Machine-learning estimates, not calculations

{"compound": "film of rhodium (111) on tantalum disilicide (10−11)", "method": "ML-r2SCAN+rVV10", "remark": "this method has passed no lab check, and failed one on pairs that react", "ideal work of separation (W_sep) [J/m²]": 4.75}